Estimated by a model fitted to DFT

The Mo_Ga-Sn_Ga pair in β-Ga2O3 (C2/m) was studied in surrogate HSE06, where its binding energy (positive if they attract) (Mo_Ga(+2) + Sn_Ga(+1) → Mo_Ga–Sn_Ga(+3)) equals -0.72 eV. A B_Mg substitution paired with Zr replacing a Mg atom in rock-salt MgO was studied in estimated HSE06 (remark: shallow levels aren't counted), where its ε(+3/+2) referenced to the valence band edge equals 4.42 eV. Interstitial Co atoms with charge +3 in Al2O3 (C2/m) (θ-phase) was studied in estimated r2SCAN, where its migration barrier equals 1.33 eV. A complex of Hf at an In site and a missing P atom in zinc-blende InP was studied in ML-estimated HSE06, where its binding energy of the neutral pair equals 0.84 eV. Within surrogate HSE06, Nb at a site normally held by Zn directly beside Zr occupying one Zn site in zinc-blende ZnSe is found to have a binding energy (positive if they attract) (between neutral defects) of 0.09 eV. Within ML-r2SCAN, the Ga interstitial in charge state +3 in rhombohedral LaAlO3 is found to have a diffusion barrier of 0.91 eV. Nitrogen on the oxygen site paired with tantalum in place of one copper atom in cuprite Cu2O was studied in ML-HSE06, where its binding energy (Fermi level at the conduction band's bottom) equals 0.61 eV. Within ML-estimated HSE06, a F_i interstitial beside substitutional Li on the Hf sublattice in HfZrO4 (Pc) (an ordered alloy) is found to have a binding energy (positive if they attract) (Fermi level at the conduction band's bottom) of 0.17 eV. The B_Ga-Sr_Ga complex in zinc-blende GaAs (F-43m) was studied in ML-predicted HSE06, where its equilibrium binding energy at mid-gap equals 0.34 eV. Within ML-predicted HSE06, a defect pair of a substitutional In atom and vanadium at an interstitial site in diamond cubic silicon is found to have a binding energy (positive if they attract) (In_Si(-1) + vanadium_i(+1) → In_Si–vanadium_i(0)) of 0.7 eV. Cl occupying one O site directly beside one N atom in place of a host O atom in hexagonal La2O3 was studied in ML-estimated HSE06, where its stabilization energy of the pair in Cl_O(+1) + N_O(-1) → Cl_O–N_O(0) equals 0.22 eV. Ba occupying one Si site paired with the Be interstitial at nearest-neighbour distance in beta-Si3N4 (P63/m) was studied in estimated HSE06, where its defect-pair binding energy for Ba_Si(-1) + Be_i(+2) → Ba_Si–Be_i(+1) equals 2.81 eV. Within ML-HSE06, the La_Sn-Y_Sn pair in cassiterite (SnO2) is found to have a binding energy with pair and constituents neutral of 0.76 eV. Within estimated HSE06, substitutional Sc on the Si site with Sb occupying one C site as its nearest neighbour in 4H-SiC (P63mc) is found to have a defect-pair binding energy for Sb_C(+1) + Sc_Si(0) → Sb_C–Sc_Si(+1) of 0.97 eV. Within estimated HSE06, an interstitial N atom and C substituting for Te on neighbouring sites in zinc-blende CdTe (remark: shallow levels aren't counted) is found to have an energy of the 0/-1 transition below the conduction band bottom of 0.61 eV. Te_i with charge +2 in Y2O3 (bixbyite) was studied in ML-HSE06, where its migration enthalpy equals 1.53 eV. Within surrogate HSE06, substitutional Sc on the Hf sublattice next to Si at a Hf site in monoclinic HfO2 is found to have a binding energy of the -1 complex of 0.25 eV. Within estimated HSE06, O substituting for Se adjacent to one Fe atom in place of a host W atom in 2H-WSe2 is found to have a complex binding energy with E_F at mid-gap of 0.11 eV. As_P–V_P pair [-1] in GaP (F-43m) (zinc-blende) was studied in surrogate HSE06, where its hopping barrier for long-range diffusion equals 2.8 eV. Sb occupying one In site directly beside the Sn_Ga substitutional defect in CuAu-I ordered InGaAs2 (P-4m2) (an ordered alloy) was studied in ML-estimated HSE06, where its defect-pair binding energy for Sb_In(+2) + Sn_Ga(+1) → Sb_In–Sn_Ga(+3) equals -0.57 eV. The C_O-Na_Zn complex in wurtzite ZnO was studied in estimated HSE06 (remark: shallow levels aren't counted), where its transition level above valence band (+4/+3) equals 0.77 eV. The I_Te-V_Zn pair in zinc-blende ZnTe was studied in ML-HSE06, where its charge-neutral pair binding energy equals 2.73 eV. Ca at the Si position neighboring vanadium in an interstitial position in alpha-quartz silicon(IV) oxide was studied in surrogate HSE06 (remark: shallow levels aren't counted), where its E(+/0) - E_VBM equals 3.18 eV. A P_Si substitution next to an extra, interstitial K atom in hafnon (HfSiO4) was studied in ML-HSE06, where its E_B (neutral) equals 3.45 eV. Within surrogate HSE06, As on O's site next to F on O's site in anatase TiO2 is found to have an energy lowering upon pairing, As_O(+2) + F_O(+1) → As_O–F_O(+3) of 0.01 eV. The 1NN complex of S occupying one O site with Sb substituting for Ge in rutile GeO2 was studied in ML-estimated HSE06, where its fixed-charge binding energy for S_O(+2) + Sb_Ge(+1) → S_O–Sb_Ge(+3) equals -0.72 eV. Within ML-predicted HSE06, the nearest-neighbour configuration of Ge at a site normally held by Zn and Si at a site normally held by O in InGaZnO4 (P2/m) (an ordered alloy) (remark: shallow levels aren't counted) is found to have a CBM-referenced depth of ε(+6/+4) of 2 eV. Within surrogate HSE06, Al on Ga's site next to Sb on Ga's site in wurtzite GaN (P63mc) is found to have a binding energy (Fermi level at mid-gap) of -0.02 eV. F at an interstitial site directly beside As substituting for In in bixbyite In2O3 was studied in surrogate HSE06 (remark: shallow levels aren't counted), where its +1/-1 ionization level above the VBM equals 2.58 eV. Within ML-estimated HSE06, Ga on the Sn site next to Hf replacing a Sn atom in α-SnO (P4/nmm) (remark: shallow levels aren't counted) is found to have a transition level for +1/0 relative to the VBM of 0.14 eV. Within ML-estimated HSE06, a nearest-neighbor pair of interstitial F and a S_O substitution in zircon, ZrSiO4 (remark: shallow levels aren't counted) is found to have a ε(+3/+2) above the valence band maximum of 1.37 eV. Within ML-predicted HSE06, an interstitial Fe atom next to a single B atom replacing N in bulk hexagonal BN is found to have a binding energy with the Fermi level at mid-gap of 2.95 eV.